Estimates from a network trained on simulations for real and hypothetical materials (not calculations).

tetragonal ordered CuIn₀.₅Ga₀.₅Te₂ in I-42m, no. 121 / ML-hybrid DFT (HSE06) / estimated band gap 0.90 eV
monoclinic Zn₃Ga₂Se₆ in C2, no. 5 / ML-hybrid DFT (HSE06) / estimated band gap 2.29 eV
hexagonal AlTiSnN in P-6m2, no. 187 / ML-hybrid DFT (HSE06) / estimated band gap 0.00 eV
triclinic SrZnSiAs₂O₉ in P1, no. 1 / ML-hybrid DFT (HSE06) / estimated band gap 5.28 eV
Cs2TlPBr3Cl3 in P42/m / ML-hybrid DFT (HSE06) / estimated band gap 1.86 eV
orthorhombic NaLiCrO₄ in Pnma, no. 62 / ML-hybrid DFT (HSE06) / estimated band gap 4.19 eV
KBiCl4 in Cmcm / ML-hybrid DFT (HSE06) / estimated band gap 3.80 eV
cubic NpS₂ in Fm-3m, no. 225 / ML-hybrid DFT (HSE06) / estimated band gap 1.76 eV
monoclinic NaNdBr₄ in P2/c, no. 13 / ML-hybrid DFT (HSE06) (remark: 4f levels left out) / estimated band gap 4.93 eV
monoclinic LiLuO₂·H₂O in P2₁/c, no. 14 / ML-hybrid DFT (HSE06) / estimated band gap 6.02 eV
K2TiSb2Te6 in C2/m / ML-hybrid DFT (HSE06) / estimated band gap 0.80 eV
monoclinic Cu₄CrTiO₆ in Cm, no. 8 / ML-hybrid DFT (HSE06) / estimated band gap 2.26 eV
rhombohedral Fr₅Cs₂RbH₈ in R-3, no. 148 / ML-hybrid DFT (HSE06) / estimated band gap 2.89 eV
orthorhombic Li₂(OH)(TeH) in Pmc2₁, no. 26 / ML-hybrid DFT (HSE06) / estimated band gap 3.39 eV
triclinic Ca₃CuO₆ in P-1, no. 2 / ML-hybrid DFT (HSE06) / estimated band gap 1.79 eV
orthorhombic Ca₄SiTeSe in I2₁2₁2₁, no. 24 / ML-hybrid DFT (HSE06) / estimated band gap 1.50 eV